Task: estimate the ML-r²SCAN + SOC result for rhombohedral As₂Ca₃O₈ (R3m, rhombohedral).
Answer: spin-orbit-induced spin splitting in the conduction band 0 meV

Task: estimate the ML-r²SCAN + SOC result for triclinic B₂O₁₃SiTa₂Zn₃ (P1̄, triclinic).
Answer: spin-orbit-induced spin splitting in the conduction band 0 meV

Task: estimate the ML-r²SCAN + SOC result for cubic Te₄VZn₃ (P4̄3m, cubic).
Answer: spin-orbit-induced spin splitting in the conduction band 0 meV

Task: estimate the ML-r²SCAN + SOC result for monoclinic C₄K₆N₁₁O₂Tl (C2/c, monoclinic).
Answer: spin-orbit-induced spin splitting in the conduction band 0 meV

Task: estimate the ML-r²SCAN + SOC result for monoclinic In₅NaS₈ (C2, monoclinic).
Answer: spin-orbit-induced spin splitting in the conduction band 0 meV

Task: estimate the ML-r²SCAN + SOC result for monoclinic AgS₂SeSrTb (P2₁/c, monoclinic).
Answer: spin-orbit-induced spin splitting in the conduction band 0 meV

Task: estimate the ML-r²SCAN + SOC result for Mn7ZnCl16 (Cc).
Answer: spin-orbit-induced spin splitting in the conduction band 0 meV

Task: estimate the ML-r²SCAN + SOC result for monoclinic Ag₂BaF₆Pd (C2/m, monoclinic).
Answer: spin-orbit-induced spin splitting in the conduction band 0 meV

Task: estimate the ML-r²SCAN + SOC result for triclinic As₁₈H₂₀N₆O₆ (P1̄, triclinic).
Answer: spin-orbit-induced spin splitting in the conduction band 0 meV

Q: What does ML-r²SCAN + SOC give for rhombohedral BrCsIn₂Te₃ (R3̄m, rhombohedral)?
A: The spin-orbit-induced spin splitting in the conduction band is 0 meV.

Q: What does ML-r²SCAN + SOC give for cubic BiLuO₆Sr₂ (Fm3̄m, cubic)?
A: The spin-orbit-induced spin splitting in the conduction band is 0 meV.

Q: What does ML-r²SCAN + SOC give for cubic NbO₄Sb (P4̄3m, cubic)?
A: The spin-orbit-induced spin splitting in the conduction band is 5 meV.

Task: estimate the ML-r²SCAN + SOC result for monoclinic Cl₂H₄I₄P₄ (P2₁/c, monoclinic).
Answer: spin-orbit-induced spin splitting in the conduction band 0 meV

Task: estimate the ML-r²SCAN + SOC result for monoclinic As₂Ba₂Ca (P2₁/c, monoclinic).
Answer: spin-orbit-induced spin splitting in the conduction band 0 meV

Q: What does ML-r²SCAN + SOC give for orthorhombic ClF₂K₅O (Immm, orthorhombic)?
A: The spin-orbit-induced spin splitting in the conduction band is 0 meV.

Task: estimate the ML-r²SCAN + SOC result for Sn2BrF3 (P213).
Answer: spin-orbit-induced spin splitting in the conduction band 23 meV